Machine-learning estimates for real and hypothetical materials:

| Crystal | Theory | Remark | Valence band offset ΔEv (positive if lower in In0.125Ga0.875As0.875P0.125) [eV] |
|---|---|---|---|
| ZnMgS (Zn fraction 0.125)/In0.125Ga0.875As0.875P0.125 interface grown on ZnSe(001) | ML-HSE06 with spin–orbit coupling | this method failed a lab check | -2.31 |